Surrogate-model predictions

{"compound": "4H-SiC", "system": "complex of antimony substituting for carbon and interstitial oxygen", "method": "surrogate HSE06", "remark": "shallow levels aren't counted", "+3/+1 thermodynamic level below the CBM [eV]": 2.93}
{"compound": "alpha-Al2O3", "space_group": "R-3c", "system": "Ag substituting for Al next to Si replacing an Al atom", "method": "surrogate HSE06", "remark": "shallow levels aren't counted", "E_C − ε(+1/0) [eV]": 7.18}
{"compound": "monoclinic HfO2", "system": "B_Hf-Nb_Hf complex", "method": "ML-predicted HSE06", "remark": "shallow levels aren't counted", "+2/+1 transition level relative to the CBM (downward) [eV]": 5.22}
{"compound": "m-ZrO2", "system": "scandium atom occupying a zirconium site next to silicon in place of one oxygen atom", "method": "ML-HSE06", "remark": "shallow levels aren't counted", "depth of the -2/-3 level below the CBM [eV]": 1.57}
{"compound": "zinc-blende GaAs", "system": "complex of Li at a Ga site and a vacant Ga site", "method": "ML-HSE06", "remark": "shallow levels aren't counted", "depth of the -1/-2 level below the CBM [eV]": 0.69}
{"compound": "beta-Ga2O3", "space_group": "C2/m", "system": "Cd at a Ga site paired with a Ti_Ga substitution", "method": "ML-HSE06", "remark": "shallow levels aren't counted", "energy of the +1/0 transition below the conduction band bottom [eV]": 3.6}
{"compound": "bulk hexagonal BN", "system": "nitrogen vacancy paired with an extra, interstitial fluorine atom", "method": "ML-HSE06", "remark": "shallow levels aren't counted", "depth of the 0/-1 level below the CBM [eV]": 0.64}
{"compound": "c-Si", "system": "Na interstitial immediately neighbouring Pd substituting for Si", "method": "ML-HSE06", "remark": "shallow levels aren't counted", "energy of the +1/0 transition below the conduction band bottom [eV]": 0.62}
{"compound": "wurtzite ZnO", "system": "silver substituting for zinc next to arsenic on the oxygen site", "method": "surrogate HSE06", "remark": "shallow levels aren't counted", "+4/+2 transition level relative to the CBM (downward) [eV]": 2.06}
{"compound": "hafnon (HfSiO4)", "system": "W-on-Hf substitution and one Zn atom in place of a host Si atom side by side", "method": "estimated HSE06", "remark": "shallow levels aren't counted", "E_C − ε(-4/-5) [eV]": 0.25}
{"compound": "wurtzite GaN", "system": "complex of substitutional Re on the Ga site and Be substituting for Ga at nearest-neighbour separation", "method": "ML-estimated HSE06", "remark": "shallow levels aren't counted", "transition level below conduction band (+1/0) [eV]": 1.14}
{"compound": "HfZrO4", "space_group": "Pc", "system": "complex of Te at an O site and W at a Hf site, an ordered alloy", "method": "estimated HSE06", "remark": "shallow levels aren't counted", "ε(+8/+6) measured down from the conduction band edge [eV]": 4.93}
{"compound": "α-quartz SiO2", "system": "Sc_Si substitutional defect with an extra Li atom between lattice sites as its nearest neighbour", "method": "ML-predicted HSE06", "remark": "shallow levels aren't counted", "ε(+1/0) measured down from the conduction band edge [eV]": 7.21}
{"compound": "cubic Y2O3", "system": "complex of As on the Y site and a Co_i interstitial", "method": "ML-predicted HSE06", "remark": "shallow levels aren't counted", "ε(-3/-4) measured down from the conduction band edge [eV]": 0.07}